ML-r2SCAN with HSE06 band edges predicts that interstitial H in Lu2Si2O7 (C2/m) (in the growth that favours it most) (remark: further charges may be stable) has a formation energy with Fermi level in mid gap of 1.2 eV.